Machine-learning estimates, not calculations

1. β-W(111) grown on Co₂B(110): ML-estimated r²SCAN+rVV10 W_sep 6.45 J m-2
2. Cr₂O₃(101̄1) grown on Ca₃PN(100): ML-estimated r²SCAN+rVV10 W_sep 2.28 J m-2
3. InSe(0001) (P6̄m2) grown on hexagonal MoS₂(0001): ML-estimated r²SCAN+rVV10 W_sep 0.25 J m-2
4. NdCd(111) grown on HoTl(110): ML-estimated r²SCAN+rVV10 W_sep 1.95 J m-2
5. P63/mmc La(0001) on P63/mmc Zr3Al3C5(0001): ML-estimated r²SCAN+rVV10 W_sep 2.18 J m-2
6. In(001) grown on TiRe(110): ML-estimated r²SCAN+rVV10 W_sep 2.9 J m-2
7. Pm-3m PaIr3(100) on P-4m2 InGaSb2(001) [zincblende (100)]: ML-estimated r²SCAN+rVV10 (remark: this method failed a lab check: work of separation) W_sep 3.22 J m-2
8. RuB₂(001) grown on In(001): ML-estimated r²SCAN+rVV10 W_sep 2.63 J m-2
9. V₆C₅(0001) grown on Rb₂Te(111): ML-estimated r²SCAN+rVV10 (remark: this method failed a lab check: work of separation) W_sep 0.44 J m-2
10. Mo₃Ga(100) grown on Ti₆O(101̄0): ML-estimated r²SCAN+rVV10 W_sep 4.89 J m-2
11. P-3m1 SnSe2(0001) on C2/c PrNbO4(22-1): ML-estimated r²SCAN+rVV10 W_sep 0.48 J m-2
12. Cr(110) grown on TiTc(100): ML-estimated r²SCAN+rVV10 W_sep 4.97 J m-2
13. hexagonal Co(0001) grown on NdHg(111): ML-estimated r²SCAN+rVV10 W_sep 2.78 J m-2
14. Cs₂PtCl₆(100) grown on CaWO₄(001): ML-estimated r²SCAN+rVV10 W_sep 0.22 J m-2
15. AlInAs₂(001) [zincblende (100)] grown on tetragonal ZrO₂(001): ML-estimated r²SCAN+rVV10 W_sep 0.55 J m-2
16. Ba₃SiO₅(001) grown on NdAlO₃(011̄2): ML-estimated r²SCAN+rVV10 W_sep 2.34 J m-2
17. Nb₃Al₂C(100) grown on Sr₃SiO(010): ML-estimated r²SCAN+rVV10 (remark: this method failed a lab check: work of separation) W_sep 2.04 J m-2
18. Fm-3m HoTe(100) on P6/mmm ZrB2(0001): ML-estimated r²SCAN+rVV10 W_sep 2.24 J m-2
19. CrN(100) grown on ScF₃(110): ML-estimated r²SCAN+rVV10 W_sep 0.96 J m-2
20. SrNb₂O₆(010) grown on TmNiSb(110): ML-estimated r²SCAN+rVV10 W_sep 1.29 J m-2
21. Fm-3m Ir(111) on P213 CoSi(111): ML-estimated r²SCAN+rVV10 W_sep 4.41 J m-2
22. SrO(001)–Ti(0001) interface: ML-estimated r²SCAN+rVV10 (remark: this method failed a lab check: a work of adhesion's change between two substrates) W_sep 1.54 J m-2
23. HoMg(100) grown on RbF(100): ML-estimated r²SCAN+rVV10 (remark: this method failed a lab check: work of separation) W_sep 1.02 J m-2
24. cubic TaN(100) grown on Ta₂GaC(0001): ML-estimated r²SCAN+rVV10 W_sep 4.04 J m-2